ML estimates for known or invented materials.

* RbHg3I7 [C2/m]: ML-r2SCAN+rVV10 effective mass of holes 1.4 m₀
* CaNdDyPtO6 [P21/c]: ML-DFT (r2SCAN) effective mass of holes 2.4 m₀
* C3H2F3N3S [P21/c]: ML-r2SCAN+rVV10 effective mass of holes 8 m₀
* SnLi3B5O10 [P-1]: ML-DFT (r2SCAN) effective mass of holes 5 m₀
* BaSr2SbP [P4mm]: ML-r2SCAN+rVV10 effective mass of holes 1.4 m₀
* Zr16Bi15YO56 [R-3m]: ML-DFT (r2SCAN) effective mass of holes 2.8 m₀
* SnMgSb2 [I-42d]: ML-HSE06 with spin-orbit coupling where it matters, averaged at 300 K average hole effective mass (HSE06) 0.3 m₀
* GdBr2I [C2/m]: ML-r2SCAN+rVV10 effective mass of holes 1.7 m₀
* PbBaS2 [C2/c]: ML-HSE06 with spin-orbit coupling where it matters, averaged at 300 K, over all directions average hole effective mass (HSE06) 0.6 m₀
* K4Hf3P28S19 [C2/c]: ML-r2SCAN+rVV10 effective mass of holes 6 m₀
* CrMgBeO4F [C2/c]: ML-r2SCAN+U effective mass of holes 10 m₀
* Hg2Ag2VAsO8 [Cm]: ML-DFT (r2SCAN) effective mass of holes 2.8 m₀
* CrRbAs2Se6S [C2]: ML-r2SCAN+rVV10 effective mass of holes 2.5 m₀
* ordered SrS0.5Se0.5 [C2]: ML-r2SCAN+rVV10 effective mass of holes 0.9 m₀
* Rb2KTlCl4 [P21]: ML-r2SCAN+rVV10 effective mass of holes 3 m₀
* Si3BN5 [P63/mmc]: ML-DFT (r2SCAN) effective mass of holes 1.5 m₀